Values estimated by a neural network for materials that may not exist

compound	symmetry	case	functional	IP [eV]
CsNbO3 (cesium niobate)	P4mm	(001) surface plane	ML-r2SCAN+rVV10	3.56
LaTl3O6(10-2) slab	P21/m	-	ML-DFT (r2SCAN)	6.19
InSbBr6(20-1) slab	C2/m	-	ML-r2SCAN+rVV10	6.76
HfIO4F(021) slab	P2221	-	ML-DFT (r2SCAN)	7.45
spinel MgYb2S4(100) slab	-	-	ML-r2SCAN+rVV10	6.03
HfO2 (hafnium oxide)	P21/c	(-111) surface plane	ML-DFT (r2SCAN)	6.87
TiK2Ba2Se5(40-1) slab	C2/m	-	ML-r2SCAN+rVV10	4.25
SnHgRb2Se4(101) slab	I-42m	-	ML-r2SCAN+rVV10	4.63